Estimates from a network trained on simulations.

With ML-DFT-r2SCAN, we obtain for monoclinic Ba2PdFe (space group P21/m) a calculated density of 5.5 g cm⁻³.